Please note that all values here are machine-learned estimates of the indicated method's results, not actual calculations or measurements. Some random noise has been added.

Question: For substitutional Zn on the Ge site and substitutional As side by side in germanium (remark: all defects neutral), what is the pairwise binding energy in surrogate HSE06? Answer: about 1.5 eV.
In the surrogate r2SCAN description of a single Mg atom replacing Si at the interface between Hf2Ga and SiGe(001) (remark: an idealized interface), the interface segregation energy is -2.3 eV.
The binding energy (drop in energy from two distant neutral defects to one neutral pair) obtained with surrogate HSE06 for the nearest-neighbour pair of the Pd_i defect and the Cr_Al substitutional defect in zinc-blende AlAs is 0.8 eV.
Surrogate HSE06 predicts the defect-defect binding energy for litharge-type SnO containing Hf at a site normally held by Sn and an interstitial Mn atom as nearest neighbours (remark: all defects neutral) to be -0.10 eV.
Modelling an extra Pd atom between lattice sites attached to a single Se3V defect in germanium (remark: all defects neutral) with surrogate HSE06, one finds that the stepwise interstitial binding energy is 1.9 eV.
As for a single Re atom replacing Ga paired with Li occupying one Zn site at nearest-neighbour distance in InGaZnO4 (P2/m) (remark: all defects neutral), the pair binding energy with surrogate HSE06 comes out at 1.70 eV.
The surrogate r2SCAN number for the interfacial work of separation (both surfaces relaxed, impurity retained by the one that binds it more strongly) of the Nb(110)/NaCl(110) (rock salt structure) boundary decorated with 5.3 atoms/nm² of H (remark: not checked against measurements) is about 0.5 J/m².
